film of Ta3V on a-HfSiO4 / ML-DFT (r2SCAN) (remark: a learned potential made the glass; this method failed a lab check) / effective work function (EWF) 4.14 eV
Mg4Rh2GeIn in P-1 / ML-DFT (r2SCAN) / estimated bandgap 0.00 eV
La2Te6RuRh12 in Cm, La/Rh site exchange, charge: 0 / ML-DFT (r2SCAN) / E_f (close antisite pair) 2.72 eV
monolayer GaSe on AuAl2(111) / ML-r2SCAN+rVV10 / work per unit area to rigidly separate the interface 0.35 J m-2
amorphous Sn40Zr36Zn24 oxide / ML-DFT (r2SCAN) (remark: a learned potential made the glass) / total dielectric constant (electronic + ionic) 17.4
LaHf8Co2N6 in P4mm, (103) surface / ML-DFT (r2SCAN) / γ_surf 1.83 J m-2
C14H10Cl2N4 in I41/amd / ML-r2SCAN+rVV10 / electron band mass 4.6 m_e
AlP0.625As0.375/Ga0.3125Al0.6875As heterojunction, (001) orientation, at the in-plane lattice constant of In0.25Ga0.75As / ML-HSE06 + spin-orbit coupling (remark: this method failed a lab check) / valence band offset (AlAs0.375P0.625 relative to Al0.6875Ga0.3125As) -0.34 eV